However they are worded, all statements below give machine-learned estimates of the named method's results, not calculations or measurements. Some random noise has been added.

[surrogate r²SCAN+rVV10] The relaxed separation work (lower of the values for leaving the impurity on the film or on the substrate) for iridium(111) bonded to B-type pentoxide-type tantalum pentoxide (111) with 2.0e14 S atoms per square centimetre in between (remark: this method failed a lab check: a work of adhesion's change between two substrates) is 0.5 J/m².
For the silver(001)/fluorite-type cadmium fluoride (111) junction incorporating Ti at 14.0 atoms per nm² (remark: this method failed a lab check: a work of adhesion's change between two substrates), the relaxed work of separation at the surrogate r²SCAN+rVV10 level of theory is about 1.7 J/m².
The predicted separation energy per unit area (after relaxation, impurity kept on the side that minimizes the energy) for gallium(010) on ζ-Fe2N-type ditungsten carbide (111) with Mn at a dose of 1.2e15 cm^-2 trapped beneath the film (remark: this method has passed no lab check, and failed one on pairs that react), using surrogate r²SCAN+rVV10, is 4.4 J/m².
Surrogate r²SCAN+rVV10 puts the relaxed separation energy per unit area for iridium(001)/lithium metasilicate-type lithium metasilicate (100) with Al impurities at 1.1e15 cm⁻² between film and substrate (remark: this method failed a lab check: a work of adhesion's change between two substrates) at about 1.35 J/m².
The table lists the surrogate r²SCAN+rVV10 interfacial work of separation (both surfaces relaxed, impurity retained by the one that binds it more strongly) for bismuth(0001) in contact with Al-terminated 211 MAX-type Nb₂AlC(0001) across an interface containing S at 2.00 monolayer coverage (remark: this method has passed no lab check, and failed one on pairs that react) as 0.4 J/m².
The table lists the surrogate r²SCAN+rVV10 relaxed work of separation (impurity left on the energetically preferred surface) for a film of nickel monoaluminide (110) on rutile-type magnesium fluoride (100) with an amount of Mn equivalent to 0.21 ML at the interface (remark: this method failed a lab check: a work of adhesion's change between two substrates) as 0.6 J/m².
For rhombohedral perovskite-type lanthanum aluminate (101̄0) coated with ruthenium(0001), with 5.0 atoms of C per square nanometre at the boundary (remark: not checked against measurements), the film-substrate work of separation (including relaxation, with the impurity remaining on the surface where it is more stable) at the surrogate r2SCAN meta-GGA level of theory is 0.8 J/m².
In the surrogate r2SCAN meta-GGA description of copper(111) bonded to FeSi-type rhodium silicide (001) with 1.3e15 S atoms per square centimetre in between (remark: not checked against measurements), the interfacial work of separation is 0.9 J/m².
The value we adopt for the surrogate r2SCAN meta-GGA separation energy per unit area (after relaxation, impurity kept on the side that minimizes the energy) of a film of chromium(110) on A-type sesquioxide-type lanthanum oxide (0001) with 3.7 B atoms per square nanometre at the interface (remark: not checked against measurements) is 1.8 J/m².
In surrogate r2SCAN meta-GGA, the interfacial work of separation (both surfaces relaxed, impurity retained by the one that binds it more strongly) associated with copper(001) bonded to N-terminated tantalum nitride (0001) (tungsten carbide type) with an amount of F equivalent to 1/3 ML in between (remark: not checked against measurements) is 1.0 J/m².
